Output of a DFT surrogate (not first-principles results)

ML-r2SCAN meta-GGA predicts that the amorphous Al2O3/Ta3Al interface (remark: a learned potential made the glass) has an unrelaxed work of adhesion of 2.2 J/m2.
ML-r2SCAN+rVV10 gives melt-quenched amorphous silicon boron aluminum oxynitride (B/(Si+B+Al) = 0.13, Al/(Si+B+Al) = 0.09, N/(N+O) = 0.44) (remark: a learned potential made the glass) an elastic modulus of 138 GPa.
ML-DFT (PBEsol) gives In9Sn4S17 in Pbam a heat of formation of -0.5 eV/atom.
ML-HSE06 with spin-orbit coupling gives monoclinic Mg2Be2Te7P10 in P21, No. 4 an estimated electronic band gap of 0.9 eV.
ML-r2SCAN meta-GGA predicts that the (001) surface of monoclinic ZrS2O8 in C2/m, No. 12 has an ionization potential (IP) of 9.1 eV.
ML-HSE06 + SOC predicts that Zn0.3125Cd0.6875Se/AlAs0.8125Sb0.1875 on InP(001) (remark: this method failed a lab check) has a conduction band offset of the second layer with respect to the first layer of 0.7 eV.
ML-r2SCAN+U predicts that the (11-20) surface of ZnMnGeO4 in R-3 has an ionization potential (IP) of 5.9 eV.
ML-r2SCAN+rVV10 predicts that the MgAsSe3 bilayer (remark: this method failed a lab check) has a work of adhesion of 0.24 J/m2.
ML-r2SCAN meta-GGA predicts that tetragonal La2Ga2GeO7 in I-42d, No. 122 has an ε_elec from r2SCAN of 3.9.
ML-r2SCAN+rVV10 with HSE06 band edges gives P-3m1 Er2O2Se(01-11) on C2/m GaTe(20-1) (remark: 4f levels left out) a valence band offset of the film with respect to the substrate of 0.0 eV.
ML-r2SCAN meta-GGA gives Hf4VN5 in I4/m a heat of formation of -1.8 eV/atom.
an ML model of a dielectric-dependent hybrid + SOC predicts that the interface of Ag0.5K0.5NbO3 with NaNbO3, (001) orientation, at the in-plane lattice constant of PrScO3 (remark: this method failed a lab check) has a valence band offset of the first layer with respect to the second layer of 0.2 eV.
ML-PBE0 gives SrAl4O7 in P63/m (remark: without LO-TO splitting) a top zone-centre optical mode of 952 cm⁻¹.
ML-r2SCAN meta-GGA gives tetragonal ScZr4Pd in P4/mmm, No. 123 an estimated electronic band gap of 0.0 eV.
ML-r2SCAN meta-GGA predicts that triclinic C18H20N4O4 in P1, No. 1 has an average lattice thermal conductivity κ_L at 300 K without isotope scattering (Boltzmann transport equation, r2SCAN) of 1.7 W m-1 K-1.
ML-r2SCAN+rVV10 gives rhombohedral BaHf4Te8 in R-3m, No. 166 a plasma energy of 2.7 eV.
ML-r2SCAN+rVV10 with HSE06 band edges predicts that the interface between K (110) and BeAl2O4 (101) has an electron barrier height of 3.4 eV.
ML-r2SCAN meta-GGA predicts that Cs3Ti6In2AgAs8O4 in P1 has a heat of formation of -1.4 eV/atom.
ML-r2SCAN+rVV10 predicts that cubic Sr3BiAs3 in P213, No. 198 has a heat of formation of -1.1 eV/atom.
ML-r2SCAN meta-GGA predicts that the (100) surface of monoclinic SrCa2N2 in C2/m, No. 12 has an ionization potential (IP) of 2.0 eV.
ML-r2SCAN+rVV10 gives the (21-30) surface of trigonal Cd6Te5S in P31m, No. 157 a γ_surf of 0.4 J/m2.
ML-RPBE predicts that the (20-1) surface of monoclinic CoAsO4 in C2/m, No. 12 has a RPBE E_ad(CO) of -0.5 eV.
ML-r2SCAN meta-GGA predicts that cubic LiNiNb2 in Fm-3m, No. 225 has an intrinsic resistivity at 300 K of 50 μΩ cm.
ML-r2SCAN meta-GGA gives the (103) surface of tetragonal LiSr2AgO4 in P4/mmm, No. 123 an ionization potential (IP) of 4.7 eV.
ML-r2SCAN+U predicts that tetragonal Tl4WO5 in P4/n, No. 85 has an incompressibility of 23 GPa.
ML-r2SCAN meta-GGA predicts that amorphous SiO2/HfO2 with an oxide layer of 50% Be and 50% Ti (remark: a learned potential made the glass; this method failed a lab check; the HfO2 is largely crystalline) has a shift in threshold voltage of 0.03 V.
ML-r2SCANh predicts that orthorhombic Fe16Mo7O32Te in I222, No. 23 has an estimated electronic band gap of 1.3 eV.
ML-r2SCAN meta-GGA gives Bi and Mn on each other's sites in Bi2MnTe4 in C2/m (charge: 0) an antisite pair formation energy (nearby sites) of 0.4 eV.
ML-r2SCAN+rVV10 gives the cubic CeO2 (111)/NbO2 (101) (P42/mnm) interface, coincidence cell 3 (remark: this method failed a lab check) an interfacial work of separation of 2.3 J/m2.
ML-r2SCAN+U predicts that orthorhombic Ba3Cu2O5 in Immm, No. 71 has a valence-band hole effective mass of 1.1 m_0.
an ML model of a dielectric-dependent hybrid + SOC gives the interface of LaY0.5Ga0.5O3 with LaSc0.75Al0.25O3, (001) orientation, at the in-plane lattice constant of KTaO3 (remark: this method failed a lab check) a valence band offset of the first layer with respect to the second layer of -0.1 eV.
ML-r2SCANh gives SrO2 in I4/mmm an ε_inf of 3.0.